| Crystal | Symmetry | Method | Elastic constant (C33) [GPa] |
|---|---|---|---|
| H2SnN | I4mm | ML-DFT (r2SCAN) | 42 |